ML estimates for real and hypothetical materials (not simulated directly)

ML-DD-RSH-CAM predicts that barium-site potassium (KBa) in trigonal BaCd2As2 (space group P-3m1) (remark: further charges may be stable) has a (0/-1) thermodynamic transition level above the valence band edge of 0.00 eV.

ML-r2SCAN predicts that trigonal Ti6N (space group P-31m) (remark: without LO-TO splitting) has a highest-frequency Γ mode without LO–TO splitting of 597 cm⁻¹.

ML-r2SCAN predicts that TiOs on InP(001) has an energy per unit interface area of 0.70 J m-2.

ML-r2SCAN gives non-crystalline SiO2-Ta2O5 (molar ratio 99:1) (remark: a learned potential made the glass) a predicted band gap Eg including band-tail states of 5.14 eV.

an ML model of a dielectric-dependent hybrid+SOC predicts that the β-Al0.75In0.5Ga0.75O3/β-AlGaO3 heterojunction (substrate: β-Al1.5In0.25Ga0.25O3(001)) (remark: this method failed a lab check) has a conduction-band offset (β-AlGaO3 minus β-Al0.75In0.5Ga0.75O3) of 0.98 eV.

ML-r2SCAN predicts that CaMgZnF6 (space group P-31c) has an electronic contribution to the dielectric constant from r2SCAN of 2.08.

ML-r2SCAN predicts that triclinic FrRb2Np3Se6 (space group P-1) (remark: without LO-TO splitting) has a highest-frequency Γ mode without LO–TO splitting of 169 cm⁻¹.

ML-HSE06, on the structure from r²SCAN predicts that ZrNbO4 (space group C2/c) has an ε∞ (HSE06) of 5.66.

ML-r2SCAN gives monoclinic CsRbKAuPb3Sn (space group Pc) a formation enthalpy of -0.35 eV/atom.

ML-r²SCAN, quasi-harmonic to first order gives monoclinic Zr3Ta4Nb4Si6Pd4 (space group P2/m) a r2SCAN-calculated average linear thermal expansivity at T = 300 K of 7.1 ppm/K.

ML-r2SCAN gives Nb3Te on CdS(10-10) an energy per unit interface area of 0.15 J m-2.

ML-r²SCAN with HSE06's shift gives a-(K2O)0.398(SiO2)0.496(P2O5)0.083(Na2O)0.023 (remark: a learned potential made the glass; this method failed a lab check) a predicted band gap energy by the Tauc method of 5.51 eV.

ML-r2SCAN gives monoclinic BaEr2Si3O10 (space group P21/m) an electronic contribution to the dielectric constant of 3.06.

an ML model of a learned potential gives amorphous Ga25Se75 a mass density of 4.41 g cm⁻³.

ML-r²SCAN+rVV10 predicts that a film of Cd(0001) on Sr2TiO4(001) (remark: this method failed a lab check) has an interfacial cleavage energy of 0.66 J m-2.

ML-r²SCAN with HSE06 band edges gives Pd2B on c-BN(001) (remark: this method failed a lab check) a Schottky barrier to the conduction band of 2.98 eV.

ML-r²SCAN with HSE06 band edges predicts that ScB12 on diamond(001) (remark: this method failed a lab check) has a Schottky barrier to the conduction band of 4.58 eV.

ML-r2SCAN gives the (110) surface of Mn14InHgSe18 (space group I-42d) an ionization potential of 5.63 eV.

ML-r²SCAN+rVV10 with HSE06 band edges predicts that monolayer Bi2Se3 on Pd(100) (remark: this method failed a lab check) has a Schottky barrier to the conduction band of -0.47 eV.

ML-r2SCAN gives hexagonal VCoAs (space group P-62m) a formation enthalpy of -0.41 eV/atom.

ML-HSE06 predicts that monoclinic Gd3YSn2O10 (space group C2/m) has a predicted energy band gap of 4.66 eV.

ML-r²SCAN+rVV10 gives a-Nb12Ge21Sb24Se43 (at.%) (remark: a learned potential made the glass) a per-atom formation energy of -0.24 eV/atom.

ML-r2SCAN predicts that OsSb4 (space group Pc) has an electron band mass of 0.51 m0.

ML-r2SCAN gives orthorhombic V2PdGe (space group Ama2) a shear modulus of 68 GPa.

ML-r2SCAN gives a crystalline HfZr/Al2O3 gate stack (remark: a learned potential made the glass) an unrelaxed work of separation of 4.02 J m-2.

ML-r²SCAN+rVV10 predicts that I41/amd Sn(110) on a F-43m TaRuSb(110) substrate (remark: this method failed a lab check) has a work of separation (WoS) of 2.22 J m-2.

ML-PBEsol gives the (311) orthorhombic Ta4WRu surface (space group Cmmm) a surface energy per unit area of 3.22 J m-2.

ML-r²SCAN+rVV10 gives NaAgCaBr4 (space group Imma) a hole effective mass of 2.43 m0.

an ML model of a dielectric-dependent hybrid+SOC gives the NaNbO3/LaAlO3 heterojunction (substrate: KTaO3(001)) (remark: this method failed a lab check) a conduction-band offset (LaAlO3 minus NaNbO3) of 2.04 eV.

ML-r2SCAN gives orthorhombic lanthanum(III) telluride (space group Pnma) a predicted energy band gap of 0.46 eV.

ML-r2SCAN gives rhombohedral Y2Rh3In (space group R-3m) a Drude plasma energy ħΩ_p of 3.86 eV.

ML-r2SCAN gives cubic SrMn12Hf (space group Fm-3c) a predicted energy band gap of 0.00 eV.